Estimated by a model fitted to DFT

monoclinic HfO2 (P21/c), Ba on the Hf site paired with substitutional I on the O sublattice | ML-HSE06 | charge-neutral pair binding energy: 5.03 eV